Machine-learning estimates, not calculations

Formula; Functional; Remark; Result
film of tetragonal TiAl3(101) on trigonal AlPO4(10-10); estimated r²SCAN+rVV10; this method failed a lab check: work of separation; separation work 1.09 J m-2
film of monoclinic BiVO4(010) on tetragonal BiOF(001); estimated r²SCAN+rVV10; -; separation work 0.69 J m-2
film of orthorhombic Y3Ge5(011) on cubic PbTiO3(100); estimated r²SCAN+rVV10; this method failed a lab check: work of separation; separation work 1.99 J m-2
film of cubic Sc3InN(100) on fcc Cu(100); estimated r²SCAN+rVV10; -; separation work 2.74 J m-2
film of MgCu2-type NdPt2(110) on rock-salt NbN(100); estimated r²SCAN+rVV10; -; separation work 2.17 J m-2
film of tetragonal Sn(100) on tetragonal V3B2(201); estimated r²SCAN+rVV10; -; separation work 2.46 J m-2
film of orthorhombic Sb2S3(100) on cubic CeO2(110); estimated r²SCAN+rVV10; -; separation work 0.45 J m-2
film of rhombohedral ZnPdF6(01-12) on hexagonal AlN(11-20); estimated r²SCAN+rVV10; -; separation work 2.69 J m-2
film of delafossite PtCoO2(01-12) on D0a Cu3Al(100); estimated r²SCAN+rVV10; -; separation work 2.46 J m-2
Pm-3m LaCd(110) on Pm-3m YPt3(110); estimated r²SCAN+rVV10; -; separation work 4.33 J m-2
R-3c TeO3(01-12) on R-3m CuInO2(11-20); estimated r²SCAN+rVV10; -; separation work 1.64 J m-2
film of body-centered cubic Ta(110) on cubic LiCl(100); estimated r²SCAN+rVV10; this method failed a lab check: work of separation; separation work 0.4 J m-2
film of hexagonal LaZn5(0001) on hexagonal YCu5(11-21); estimated r²SCAN+rVV10; -; separation work 2.92 J m-2
Im-3m Ta(100) on Cmcm CaTi2O4(001); estimated r²SCAN+rVV10; -; separation work 2.5 J m-2
interface between Ir(111) and InTaO4(−111) (wolframite structure); estimated r²SCAN+rVV10; this method failed a lab check: a work of adhesion's change between two substrates; ideal work of separation (W_sep) 1.34 J m-2
film of hexagonal TlInS2(0001) on rhombohedral KErTe2(0001); estimated r²SCAN+rVV10; -; separation work 0.56 J m-2
film of cubic HfB12(110) on rhombohedral RbYS2(10-14); estimated r²SCAN+rVV10; this method failed a lab check: work of separation; separation work 1.21 J m-2
film of α-B6O(01-12) on orthorhombic TlF(100); estimated r²SCAN+rVV10; -; separation work 0.96 J m-2
Fm-3m ZrB12(110) on Ia-3 Dy2O3(110); estimated r²SCAN+rVV10; this method failed a lab check: work of separation; separation work 2.74 J m-2
film of monoclinic TaSb2(001) on orthorhombic SrCaSi(100); estimated r²SCAN+rVV10; this method failed a lab check: work of separation; separation work 1.78 J m-2
C2/c SrGa4O7(100) on Pnma Mg2SiO4(100); estimated r²SCAN+rVV10; -; separation work 1.52 J m-2
film of MAX-phase Ti2GaN(0001) on hexagonal Co(10-11); estimated r²SCAN+rVV10; -; separation work 5.32 J m-2
film of cubic Fe3O4(111) on body-centered cubic Na(100); estimated r²SCAN+rVV10; -; separation work 1.68 J m-2
film of face-centered cubic Au(111) on rhombohedral InF3(10-14); estimated r²SCAN+rVV10; this method failed a lab check: work of separation; separation work 0.66 J m-2